Estimated by a model fitted to DFT

We ran ML-estimated HSE06 on Ag on Ga's site next to interstitial Na in zinc-blende GaP (F-43m) and found that its E_bind for Ag_Ga^-2 + Na_i^+1 ⇌ (Ag_Ga-Na_i)^-1 (> 0 is attractive) is 1 eV.
We ran ML-predicted HSE06 on B on Ce's site next to Si on Ce's site in ceria (CeO2) (Fm-3m) (remark: shallow levels aren't counted) and found that its (+1/0) charge transition level above the VBM is 1.08 eV.